Estimated by a model fitted to DFT

Calculations on interstitial Pd (Pd$_{i}$) diffusion in zinc blende boron nitride (q = 0) with estimated r2SCAN yield a migration barrier of 1.33 eV. With surrogate r2SCAN, we obtain for interstitial Fe (Fe$_{i}$) diffusion in zinc blende gallium arsenide (q = +2) a migration barrier of 0.55 eV.